Machine-learning estimates (not simulated directly)

Calculations on a neutral titanium monovacancy (V(Ti)) in LaCuTi3 (space group #107) (under titanium-rich conditions) with ML-r2SCAN meta-GGA yield a ΔEf of 1.6 eV.

With ML-r2SCAN meta-GGA, we obtain for RuPt(110) surface (space group #123) a γ_surf of 2.4 J/m2.

With ML-r2SCAN meta-GGA, we obtain for Zr5In2N4 (space group #64) an αV/3 at 300 K of 8 ×10⁻⁶ K⁻¹.

Calculations on β-(AlxGa1−x)2O3 (x = 0.25)/β-Al0.5In0.25Ga1.25O3, strained to β-Al0.75Ga1.25O3 (−201) with an ML model of a dielectric-dependent hybrid+SOC (remark: this method failed a lab check) yield a valence band offset (β-Al0.5Ga1.5O3 relative to β-Al0.5In0.25Ga1.25O3) of -0.2 eV.

Calculations on ScCrTeO6 (space group P-31c) with ML-r2SCAN meta-GGA yield a conduction-band effective mass of 1.8 m0.

Calculations on an oxygen-for-tellurium substitution (O(Te)) in Si8H8Te2 (space group #14) with ML-HSE06 hybrid DFT (remark: further charges may be stable) yield a (0/-1) acceptor level above the valence band of 2.4 eV.

Calculations on amorphous Si29As35S36 with an ML model of a learned potential yield a mass per unit volume of 2.6 g/cc.

Calculations on Ba2MgAg3Ru4 (space group #115) with ML-r2SCAN meta-GGA yield a plasma frequency of 2.9 eV.

Calculations on TiS3 monolayer in contact with TaS2 with ML-r²SCAN+rVV10 with HSE06 band edges (remark: this method failed a lab check) yield a Schottky barrier to the conduction band of 0.9 eV.

With ML-RPBE, we obtain for BaSn4PbO10(001) surface (space group #139) a ΔE_C (RPBE) of 4.4 eV.

Calculations on V3CoNi4 (space group I4/mmm) with ML-r2SCAN meta-GGA yield a plasma frequency of 3.2 eV.

Calculations on monoclinic Rb2Cr2O7 (space group #14) with ML-r2SCAN meta-GGA yield an estimated VBM–CBM gap of 3.0 eV.

Calculations on a neutral Ti vacancy in Ti2Mo3Si4 (space group Pnma) (Ti-rich) with ML-r2SCAN meta-GGA yield a ΔEf of 2.5 eV.

Calculations on Sr2AlIrO6(10-1) surface (space group #2) with ML-r2SCAN meta-GGA yield a γ_surf of 1.5 J/m2.

Calculations on TlC6OF5 (space group #2) with ML-r²SCAN+rVV10 yield a hole effective mass of 4 m0.

With ML-r2SCAN meta-GGA, we obtain for LiAgZnSiO4 (space group Pc) (at 300 K) an isotopically pure κph of 2.7 W/m·K.

Calculations on Cu2Sc4AlSn (space group #164) with ML-r2SCAN meta-GGA yield a bulk modulus of 84 GPa.

With ML-r²SCAN+rVV10, we obtain for GeBr4 (space group #193) a conduction-band effective mass of 0.8 m0.

Calculations on Mo on Dy's site in Dy6MoS12 (space group R-3) (in the growth that favours it most) with ML-r²SCAN with HSE06 band edges (remark: further charges may be stable) yield a midgap formation energy of 0.4 eV.

With ML-r2SCAN meta-GGA, we obtain for CsRbZnCuF6 (space group #82) a hole effective mass of 5 m0.

Calculations on Tl3AsO4 (space group #173) with ML-r2SCAN meta-GGA yield a conduction-band effective mass of 0.6 m0.

With ML-HSE06 hybrid DFT, we obtain for BaY2ZnO5 (space group #140) (remark: without LO-TO splitting) a highest phonon wavenumber at q = 0 (without LO–TO splitting) of 675 cm^-1.

With ML-r²SCAN+rVV10 with HSE06 band edges, we obtain for K(110)/ThO2(111) a Schottky barrier to the conduction band of 1.1 eV.

Calculations on LiCe4H3Cl8 (space group #6) with ML-r2SCAN meta-GGA yield a bulk modulus of 31 GPa.

With ML-r2SCAN meta-GGA, we obtain for Hf4AlC2(0001) surface (space group #194) an energy of hydrogen adsorption with the regularized-restored SCAN (r²SCAN) functional of -1.6 eV.

Calculations on Y8Ga12Cu7Pt (space group #47) with ML-r2SCAN meta-GGA yield a bulk modulus of 94 GPa.

Calculations on orthorhombic TaB(010) grown on cubic LaCd(110), lattice match 3 with ML-r²SCAN+rVV10 (remark: this method failed a lab check) yield a work of separation of 3.2 J/m2.

Calculations on Hf2TmGe2Te(150) surface (space group #63) with ML-r²SCAN+rVV10 yield an E_vac − EF of 3.9 eV.

Calculations on the Pd3B–AlSb(001) interface with ML-r²SCAN with HSE06 band edges (remark: this method failed a lab check) yield a Schottky barrier to the conduction band of 1.0 eV.

With ML-HSE06+SOC, we obtain for MgS/AlxGa1−xAs (x = 0.375), strained to GaAs (001) (remark: this method failed a lab check) a valence band offset (MgS relative to Al0.375Ga0.625As) of -2.3 eV.

With ML-r²SCAN+rVV10, we obtain for amorphous Ta27.95Ga0.86O71.18 (remark: a learned potential made the glass) a formation energy of -3.0 eV per atom.

With ML-r2SCAN meta-GGA, we obtain for the MoNi4–SiGe(110) interface an interface energy per unit area of -0.2 J/m2.